# Machine-learning estimates (not calculations)

ML-r²SCAN predicts that a MgAu/Si (001) Schottky contact has an interface energy of 1.0 J/m².
an ML model of the study of a defect (r2SCAN+rVV10, against HSE06's band edges) gives interstitial H in CsB5C (space group P4mm) (remark: further charges may be stable) a defect's formation energy in mid-gap, under the growth that favours it of 1.8 eV.
ML-r2SCAN+rVV10 gives Y8BiP3Te3 (space group R-3m) a plasma frequency of 2.4 eV.
ML-r²SCAN predicts that La2Zn5Al3 (space group P-4m2, no. 115) has a bulk modulus of 76 GPa.
ML-r2SCAN+U gives NCrO4 (space group Cmmm, no. 65) a bulk modulus of 133 GPa.
ML-r²SCAN gives the scandium–yttrium anti-site defect pair in YScAsSe (space group R3m, no. 160) (charge: 0) an energy to exchange two nearby atoms of 0.0 eV.
ML-r2SCAN+rVV10 with HSE06 band edges predicts that GaTe monolayer supported on Ru (11-20) (remark: this method failed a lab check) has an electron barrier of 0.9 eV.
ML-r²SCAN predicts that Cs3Bi2Nb3O12 (space group Cc, no. 9) has a shear modulus of 28 GPa.
ML-r²SCAN gives the (10-14) surface of RaSr7Al12O24S2 (space group R3m) a surface energy of 1.3 J/m².
ML-DD-RSH-CAM predicts that Va_{Se} in TlNdSe2 (space group R-3m, no. 166) (remark: further charges may be stable; 4f levels left out) has a transition level above valence band (+1/0) of 1.1 eV.
ML-r2SCAN+rVV10 with HSE06 band edges gives WSi2N4 monolayer supported on Sn (100) (remark: this method failed a lab check) an electron barrier of 1.1 eV.
ML-r2SCAN with HSE06 band edges predicts that N_{O} in Ag2SO3 (space group P2_1/c, no. 14) (remark: further charges may be stable) has a transition level above valence band (0/-1) of 1.1 eV.
ML-r²SCAN predicts that TbPaVZn2Ni (space group P-3m1, no. 164) has a phonon-limited resistivity at 300 K of 114 μΩ cm.
ML-HSE06 gives BiHfNbO6 (space group P4_2nm, no. 102) (remark: without LO-TO splitting) a highest zone-center phonon of 816 cm⁻¹.
ML-r²SCAN predicts that a dilute Co solute in W (space group Pm-3n) has a heat of solution from its element of 0.8 eV.
ML-r2SCAN+rVV10 gives NiSi2 (111)/CuNbO3 (110) (remark: this method failed a lab check) a work of separation of 1.3 J/m².